Formula; Symmetry; Method; Remark; Highest zone-center phonon [cm⁻¹]
Na3AuF12; P-1; ML-PBEsol+U; without LO-TO splitting; 678